These calculated values have been blurred a little, so none is exact

Compound & Space group & Case & Method & Remark & Result \\
\hline
ferroelectric orthorhombic HfO$_2$ & - & Sr substituting for Hf paired with an interstitial H atom (Sr$_{Hf}$–H$_{i}$) & approximate DFT-HSE06 & the host may rearrange around Sr_Hf–H_i(+1) & charge-state transition level (+/-) referenced to the VBM 1.33 eV \\
HfZrO$_4$ & Pc & oxygen–zirconium divacancy (Va$_{O}$–Va$_{Zr}$), an ordered alloy & approximate DFT-HSE06 & the host may rearrange around v_O–v_Zr(0) & charge-state transition level (0/2-) referenced to the VBM 1.42 eV \\
low quartz (SiO$_2$) & - & Al substituting for Si paired with an interstitial F atom (Al$_{Si}$–F$_{i}$) & approximate DFT-HSE06 & Al_Si–F_i(0) can rearrange into a lower defect; Al_Si–F_i can rearrange into a lower defect & acceptor ionization energy (0/-) 2.73 eV \\
diamond-cubic Ge & - & substitutional In atom paired with a substitutional In atom (In$_{Ge}$–In$_{Ge}$) & approximate DFT-HSE06 & - & charge-state transition level (-/2-) referenced to the VBM 0.65 eV \\
bromellite (BeO) & - & F substituting for O paired with an interstitial H atom (F$_{O}$–H$_{i}$) & approximate DFT-HSE06 & - & charge-state transition level (2+/0) referenced to the VBM 4.27 eV \\
wurtzite GaN & P63mc & C on Ga's site next to P on N's site & approximate DFT-HSE06 & C_Ga–P_N(+1) can rearrange into a lower defect; C_Ga–P_N can rearrange into a lower defect; at or just beyond a band edge in HSE06 & charge-state transition level (+/0) referenced to the VBM 2.73 eV \\
bixbyite In$_2$O$_3$ & - & Al substituting for In paired with Al substituting for In (Al$_{In}$–Al$_{In}$) & approximate DFT-HSE06 & - & charge-state transition level (+/0) referenced to the VBM 0.71 eV \\
4H-SiC & - & carbon divacancy (Va$_{C}$–Va$_{C}$) & approximate DFT-HSE06 & - & charge-state transition level (2+/+) referenced to the VBM 1.31 eV \\